Estimates, from a fitted model

For each compound: ML-estimated Debye temperature θ_D [K]; ML-estimated modulus of compression [GPa]
Pd0.58Au0.42: 230, 183
Mn0.15Ta2.85Mo4: 350, 239
LaSr0.2Ba0.8NiO4 (I4/mmm): 360, 122
La6 Na2 Se13 Y2: 240, 58
Fe5 Nd2 V3: 290, 106
Ag1 P1 Pb1: 160, 45.3
In5 Ir1 Zr1 (P4/mmm): 230, 94
Bi2 Cu2 O4 Te2 Y1: 220, 59
Na2Se0.5S1.5: 270, 24.5
Ga16 Sb30 Sr8: 220, 45.7
Sr3Sc2Ir3O12: 390, 161
Ni0.16Pb0.951Au1.84: 140, 95
Ga4 Te1: 220, 40.9
Ba1 Ga2 O4: 360, 82
In9 Rh8 Se26: 210, 61
Nb1 O6 Rh1 Sr2: 450, 170
B1 Sn1 Ta1 (Cmcm): 360, 172
Gd3Ir5O12: 340, 189
B20 K3: 870, 131
Bi1 Ce2 Ir7 Zr1: 220, 196
Eu1 Pd1 Si3 (I4mm): 340, 91
Mg2 Sb2 Se1: 230, 41.8
Al2 Ir1: 410, 178
Eu0.75Sr0.25Co1.92As2 (I4/mmm): 260, 53